crystal  symmetry  case  method  remark  (1-/0) level relative to the valence band maximum [eV]
Zn2MnO4  C2/c  chlorine substitutional on oxygen (Cl_O)  ML-HSE  further charges may be stable  2.80
B4AlSb5  R3m  aluminum monovacancy (V_Al)  ML-r2SCAN+rVV10 with HSE06 band edges  further charges may be stable  0.18
YSbSe3  P21/m  zirconium substitutional on yttrium (Zr_Y)  ML-HSE  further charges may be stable  1.35
Sc2GeO4F2  Pnma  antisite oxygen on the fluorine sublattice (O_F)  ML-HSE  further charges may be stable  2.04
BaSr2AlO4F  I4/mcm  tellurium substitutional on fluorine (Te_F)  ML-HSE  further charges may be stable  1.96
SrGaAlS4  P4/nbm  magnesium substitutional on aluminum (Mg_Al)  ML-r2SCAN with HSE06 band edges  further charges may be stable  0.91
LiNbO2  P63/mmc  N on O's site  ML-HSE  further charges may be stable  0.11
Cu6Zn3As4S12  R3  N on S's site  ML-HSE  further charges may be stable  0.05
Zn2Sn3As3Ru2O9F17  P2/m  tin interstitial (Sn_i)  ML-DD-RSH-CAM  further charges may be stable  4.20
yttrium tantalate  C2/c  fluorine substitutional on oxygen (F_O)  ML-HSE  further charges may be stable  5.06
ordered Mg0.5Hg0.5Se  P3m1  lithium substitutional on magnesium (Li_Mg)  ML-DD-RSH-CAM  further charges may be stable  0.15
tristrontium aluminate  P1  strontium interstitial (Sr_i)  ML-HSE  further charges may be stable  4.98